According to ML-DFT (r2SCAN), tetragonal Ca2 Ni1 Rh1 W2 (P-4m2) has a ΔE<sub>f</sub> of -0.02 eV/atom.